A fitted model's guesses for materials that may not exist (not simulated directly)

## Zn(0001)/1L GaTe
ML-r²SCAN+rVV10 results
unrelaxed work of separation: 0.35 J/m²

## Ir(111)/1L GeS
ML-r²SCAN+rVV10 results
unrelaxed work of separation: 2.16 J/m²

## Ti(0001)/1L GeS
ML-r²SCAN+rVV10 results
unrelaxed work of separation: 5.53 J/m²

## Cd(10-10)/1L GaTe
ML-r²SCAN+rVV10 results
unrelaxed work of separation: 0.32 J/m²

## Ag(100)/1L PbI<sub>2</sub>
ML-r²SCAN+rVV10 results
unrelaxed work of separation: 0.40 J/m²

## Ru(11-20)/1L WS<sub>2</sub>
ML-r²SCAN+rVV10 results
unrelaxed work of separation: 1.78 J/m²

## Ir(110)/1L GeSe
ML-r²SCAN+rVV10 results
unrelaxed work of separation: 4.31 J/m²

## 1T-TaSe<sub>2</sub>/1L SnS
ML-r²SCAN+rVV10 results
unrelaxed work of separation: 0.36 J/m²

## Nb(110)/1L arsenene
ML-r²SCAN+rVV10 results
unrelaxed work of separation: 2.81 J/m²

## AuAl<sub>2</sub>(111)/1L WSSe (Se side down)
ML-r²SCAN+rVV10 results
unrelaxed work of separation: 0.48 J/m²

## Pb(111)/1L MoSi<sub>2</sub>N<sub>4</sub>
ML-r²SCAN+rVV10 results
unrelaxed work of separation: 0.32 J/m²

## Ti(10-11)/1L arsenene
ML-r²SCAN+rVV10 results
unrelaxed work of separation: 5.30 J/m²

## monolayer MoTe2 on Sn(100)
ML-r²SCAN+rVV10 results
unrelaxed work of separation: 0.42 J/m²

## monolayer GaTe on VN(100)
ML-r²SCAN+rVV10 results
unrelaxed work of separation: 0.40 J/m²

## Au(100)/1L HfS<sub>2</sub>
ML-r²SCAN+rVV10 results
unrelaxed work of separation: 0.63 J/m²

## Au(100)/1L ZrS<sub>3</sub>
ML-r²SCAN+rVV10 results
unrelaxed work of separation: 0.63 J/m²